Estimates, from a fitted model

Columns: ML-estimated energy gap [eV]; ML-estimated Debye temperature [K]
K2Er0.06H9C5.94S4NO2: 2.80 234
Ba5HgTe6: 2.07 155
SrNaSeF: 4.11 300
Lu3W(ClO2)3: 3.65 306
Zn0.16Cd0.84Se: 1.80 192
La2AgSbS5: 1.83 257
La3AgO6: 1.96 346
CsGaCo3S5: 1.43 236
Sr3Al2As4: 1.57 273
ZrTl8Cr4Ge4S22: 1.52 205
Ag3PO2Se2: 1.90 169
Ba0.02Ca2.98WO6: 3.65 463
PtNF: 1.58 240
KYGeTe4: 1.07 149
CuPt3O6: 0.83 315
Co(BO2)2: 4.16 813